Machine-learning estimates, not calculations

{"compound": "hexagonal Sc₂O₂S(0001)/rhombohedral ScCl₃(0001) stack", "method": "estimated r²SCAN+rVV10", "work of separation [J/m²]": 0.3}
{"compound": "cubic La(100)/cubic ScAl₃(100) stack", "method": "estimated r²SCAN+rVV10", "work of separation [J/m²]": 2.4}
{"compound": "cubic K₂SnCl₆(111)/InSe(0001) [P6₃/mmc] stack", "method": "estimated r²SCAN+rVV10", "work of separation [J/m²]": 0.2}
{"compound": "hexagonal FeSn(0001)/tetragonal MoSi₂(110) stack", "method": "estimated r²SCAN+rVV10", "work of separation [J/m²]": 3.8}
{"compound": "cubic TaC(100)/triclinic Ca₂V₂O₇(101) stack", "method": "estimated r²SCAN+rVV10", "remark": "this method failed a lab check: work of separation", "work of separation [J/m²]": 1.1}
{"compound": "hexagonal Ti(101̄1)/orthorhombic SrCaSn(100) stack", "method": "estimated r²SCAN+rVV10", "remark": "this method failed a lab check: work of separation", "work of separation [J/m²]": 1.5}
{"compound": "rhombohedral PtTe(0001)/tetragonal SnF₄(001) stack", "method": "estimated r²SCAN+rVV10", "remark": "this method failed a lab check: work of separation", "work of separation [J/m²]": 0.2}
{"compound": "orthorhombic Sb₂Se₃(100)/delafossite CuCrO₂(11̄02) stack", "method": "estimated r²SCAN+rVV10", "work of separation [J/m²]": 0.5}
{"compound": "I4/mcm W5Si3(100) on Fm-3m Pd(111)", "method": "estimated r²SCAN+rVV10", "work of separation [J/m²]": 4}
{"compound": "Fm-3m KF(100) on P-4m2 InGaSb2(100) [zincblende (110)]", "method": "estimated r²SCAN+rVV10", "work of separation [J/m²]": 0.3}
{"compound": "CsCl-type LiTl(110)/chalcopyrite CuAlTe₂(110) stack", "method": "estimated r²SCAN+rVV10", "remark": "this method failed a lab check: work of separation", "work of separation [J/m²]": 0.8}
{"compound": "cubic MgPd(110)/orthorhombic AuSn₄(001) stack", "method": "estimated r²SCAN+rVV10", "work of separation [J/m²]": 1.7}